crystal, symmetry, case, method, result
N12H24INaO6, R-3, -, ML-HSE, α_e 30.9 Å³ per formula unit
LiV3O8 (lithium trivanadate), P2/m, "(001)-oriented surface, from the bulk band edges", ML-HSE, CBM depth below vacuum 5.93 eV
HgMgS2, Pmn21, -, ML-r²SCAN and r²SCAN+rVV10, ionic part of the relative permittivity 5.6
TaNb7Fe16Ru6W4, P1, -, ML-r²SCAN, crystal binding energy relative to isolated atoms 5.88 eV atom⁻¹